Surrogate-model predictions

We ran ML-predicted HSE06 hybrid DFT on interstitial vanadium diffusion in β-trisilicon tetranitride (q = 0) and found that its migration barrier is 0.71 eV.
When a Cuᵢ-Cuᵢ pair in zinc-blende boron nitride is calculated with ML-HSE06 hybrid DFT (remark: shallow levels aren't counted), the E(4+/3+) - E_VBM is 0.37 eV.
We ran surrogate HSE06 hybrid DFT on C on Si's site next to I on N's site in Si2N2O [Cmc21] and found that its complex binding energy for Fermi energy at mid-gap (positive means attraction) is 1.83 eV.
When an As_Ga-Fe_Ga pair in monoclinic gallium sesquioxide is calculated with surrogate HSE06 hybrid DFT (remark: shallow levels aren't counted), the E(2+/+) - E_VBM is 2.77 eV.
When interstitial Cl next to interstitial Li in 2H-WS2 [P63/mmc] is calculated with ML-estimated HSE06 hybrid DFT (remark: shallow levels aren't counted), the E(2+/+) - E_VBM is 0.45 eV.
We ran ML-HSE06 hybrid DFT on a V_O-Niᵢ pair in tetragonal strontium titanium trioxide [I4/mcm, No. 140] and found that its complex binding energy for Fermi level at the host's own trapped hole's level (positive means attraction) is 0.07 eV.
When a Sc_Hf-Coᵢ pair in ferroelectric orthorhombic hafnium(IV) oxide is calculated with ML-HSE06 hybrid DFT, the complex binding energy for Fermi level at the host's own trapped hole's level (positive means attraction) is 0.37 eV.
When a B_Al-Nᵢ pair in corundum (aluminum(III) oxide) is calculated with ML-HSE06 hybrid DFT, the complex binding energy for (B_Al-Nᵢ)[−] formed from B_Al[0] + Nᵢ[−] (positive means attraction) is 1.18 eV.
When Ru on C's site next to Si on C's site in 4H-SiC [P63mc] is calculated with ML-predicted HSE06 hybrid DFT (remark: shallow levels aren't counted), the E(+/0) - E_VBM is 2.18 eV.
We ran ML-HSE06 hybrid DFT on a Hf_In-Mg_In pair in indium gallium zinc oxide (InGaZnO₄) [P2/m, No. 10] (an ordered alloy) (remark: shallow levels aren't counted) and found that its E(+/0) - E_VBM is 0.17 eV.
When an As_O-K_Mg pair in rock-salt magnesium monoxide is calculated with ML-HSE06 hybrid DFT, the complex binding energy for Fermi energy at the conduction band edge (positive means attraction) is -0.3 eV.
We ran estimated HSE06 hybrid DFT on an O_In-Inᵢ pair in c-diindium trioxide (remark: shallow levels aren't counted) and found that its E(2+/0) - E_VBM is 2.41 eV.
We ran ML-estimated r2SCAN meta-GGA on interstitial Mn diffusion in rutile titanium(IV) oxide (q = +4) and found that its migration barrier is 1.22 eV.
When C on O's site next to Sn on La's site in hexagonal La2O3 [P-3m1] is calculated with estimated HSE06 hybrid DFT (remark: shallow levels aren't counted), the E(−/3−) - E_VBM is 4.24 eV.
We ran ML-predicted HSE06 hybrid DFT on a Ge_In-Fᵢ pair in ZB indium monophosphide (remark: shallow levels aren't counted) and found that its E(2+/0) - E_VBM is 0.03 eV.
When a Lu_Y-Zn_Y pair in bixbyite yttrium sesquioxide is calculated with ML-predicted HSE06 hybrid DFT, the complex binding energy for Fermi energy at the conduction band edge (positive means attraction) is 0.07 eV.
When Nb migration by the interstitial mechanism in GaSb [F-43m] (zinc-blende, charge +3) is calculated with estimated HSE06 hybrid DFT, the migration barrier is 1.51 eV.
When interstitial Al diffusion in cuprite red copper oxide (q = +1) is calculated with ML-estimated HSE06 hybrid DFT, the migration barrier is 0.81 eV.
When a B_Al-Ta_Al pair in wurtzite aluminium nitride [P6₃mc, No. 186] is calculated with ML-estimated HSE06 hybrid DFT, the complex binding energy for Fermi energy at the valence band edge (positive means attraction) is -0.26 eV.
When a F_O-Naᵢ pair in monoclinic zirconium(IV) oxide [P2₁/c, No. 14] is calculated with ML-HSE06 hybrid DFT (remark: shallow levels aren't counted), the E(2+/0) - E_VBM is 4.81 eV.
We ran estimated HSE06 hybrid DFT on a Cu_Ga-Fᵢ pair in zinc-blende gallium monoarsenide and found that its complex binding energy for neutral pair from neutral constituents (positive means attraction) is 0.73 eV.
We ran surrogate r2SCAN meta-GGA on interstitial W diffusion in bulk 2H-moly disulfide (q = +2) and found that its migration barrier is 1.25 eV.
We ran ML-estimated HSE06 hybrid DFT on Cu on Si's site next to Sr on Si's site in zinc-blende SiGe [F-43m] (an ordered alloy) and found that its complex binding energy for neutral pair from neutral constituents (positive means attraction) is 0.58 eV.
When a C_O-Sr_Hf pair in hafnium zirconate (HfZrO₄) [Pc, No. 7] (an ordered alloy) is calculated with estimated HSE06 hybrid DFT (remark: shallow levels aren't counted), the E(2+/0) - E_VBM is 3.18 eV.